Surrogate-model predictions

surrogate HSE06 hybrid DFT predicts that the O_Ga–La_Ga complex in beta-gallium sesquioxide has a complex binding energy (positive means attraction) for La_Ga (q = 0) + O_Ga (q = -2) → (La_Ga-O_Ga) (q = -2) of 1.3 eV.
estimated HSE06 hybrid DFT predicts that Li on Ti's site next to a vacancy of Ti in rutile TiO2 [P42/mnm] has a complex binding energy (positive means attraction) for Li_Ti (q = -1) + V_Ti (q = 0) → (Li_Ti-V_Ti) (q = -1) of 0.7 eV.
surrogate HSE06 hybrid DFT predicts that C on O's site next to interstitial Na in monoclinic HfO2 [P21/c] has a complex binding energy (positive means attraction) for neutral defects of 3.25 eV.
ML-estimated HSE06 hybrid DFT gives the Fᵢ–P_C complex in C (carbon) [Fd-3m] a complex binding energy (positive means attraction) for P_C (q = +1) + Fᵢ (q = -1) → (P_C-Fᵢ) (q = 0) of 0.97 eV.